compound  symmetry  system  functional  migration barrier Em [eV]
ordered MgTe0.75Se0.25  No. 215  Mg(i) diffusion, ion charge: 2, path: the easiest  ML-r²SCAN+rVV10 on a learned potential's paths  0.75
GaSc3N  No. 221  N(i) diffusion, path: the easiest  ML-r²SCAN on a learned potential's paths  1.79
TiO2  No. 62  O vacancy (V(O)) diffusion, ion charge: -2, path: the easiest  ML-HSE06 on a learned potential's paths  0.69
YLa3O6  No. 148  La(i) diffusion, ion charge: 3, path: the easiest  ML-r²SCAN on a learned potential's paths  1.26
ordered Ga0.75Al0.25As  No. 215  Al(i) diffusion, ion charge: 3, path: the easiest  ML-r²SCAN on a learned potential's paths  1.00
InMn3  No. 194  Mn vacancy (V(Mn)) diffusion, path: the easiest  ML-r²SCAN on a learned potential's paths  0.77
ZrRaGe3O9  No. 188  Ra(i) diffusion, ion charge: 2, path: the easiest  ML-r²SCAN on a learned potential's paths  1.88
AgPd2Nb  No. 123  Nb(i) diffusion, path: the easiest  ML-r²SCAN on a learned potential's paths  0.72
VAcO4  No. 141  O(i) diffusion, path: the easiest  ML-HSE06 on a learned potential's paths  0.71
ScSi  No. 63  Si(i) diffusion, path: the easiest  ML-r²SCAN on a learned potential's paths  0.81
Sn12Cd2CaBa9S36  No. 107  Ba vacancy (V(Ba)) diffusion, ion charge: 2, path: the easiest  ML-r²SCAN on a learned potential's paths  1.33
ZrRb2SeS2  No. 63  Se(i) diffusion, ion charge: 1, path: the easiest  ML-r²SCAN+rVV10 on a learned potential's paths  0.49
luzonite Cu3AsS4  -  Cu vacancy (V(Cu)) diffusion, path: the easiest  ML-r²SCAN on a learned potential's paths  0.86
GaInCoO4  No. 160  O vacancy (V(O)) diffusion, ion charge: -2, path: the easiest  ML-r²SCAN on a learned potential's paths  1.14
Ca16S17N34  No. 216  Ca vacancy (V(Ca)) diffusion, path: the easiest  ML-r²SCAN on a learned potential's paths  1.48
HfCu2O4  No. 91  Cu vacancy (V(Cu)) diffusion, ion charge: 2, path: the easiest  ML-r²SCAN on a learned potential's paths  0.87
Nb5As3  I4/mcm  Nb migration by the vacancy mechanism, path: the easiest  ML-r²SCAN on a learned potential's paths  1.81
ZrSi  No. 62  Si vacancy (V(Si)) diffusion, path: the easiest  ML-r²SCAN on a learned potential's paths  0.93
YRhGe3  Cmmm  Ge migration by the vacancy mechanism, path: the easiest  ML-r²SCAN on a learned potential's paths  0.55
LiSe2  No. 205  Li(i) diffusion, path: the easiest  ML-r²SCAN on a learned potential's paths  0.17
Ti8SZr7  No. 225  Zr vacancy (V(Zr)) diffusion, path: the easiest  ML-r²SCAN on a learned potential's paths  0.81
VTaTiO6  No. 113  vanadium vacancy (v(V)) diffusion, ion charge: 2, path: the easiest  ML-HSE06 on a learned potential's paths  2.03
BaSrCuH4F  Ama2  Ba migration by the vacancy mechanism, charge: 2, path: the easiest  ML-HSE06 on a learned potential's paths  1.19
GaRu  No. 198  Ru vacancy (V(Ru)) diffusion, path: the easiest  ML-HSE06 on a learned potential's paths  2.35